Surrogate-model predictions

We ran ML-estimated r²SCAN+rVV10 on Re(0001) on BaO-ended BaZrO3(001) (cubic perovskite structure) (remark: this method failed a lab check: a work of adhesion's change between two substrates) and found that its interfacial work of separation is 0.82 J m-2.
We ran ML-estimated r²SCAN+rVV10 on LaRu2(110) (Fd-3m) covered by Pa(101) (I4/mmm) and found that its interfacial work of separation is 5.12 J m-2.
We ran ML-estimated r²SCAN+rVV10 on Fd-3m SrPd2(111) on F-43m ZnS(110) (remark: this method failed a lab check: work of separation) and found that its interfacial work of separation is 1.14 J m-2.
When CaMg2Bi2(0001) (P-3m1) covered by Mo(110) (Im-3m) is calculated with ML-estimated r²SCAN+rVV10 (remark: this method failed a lab check: work of separation), the interfacial work of separation is 1.89 J m-2.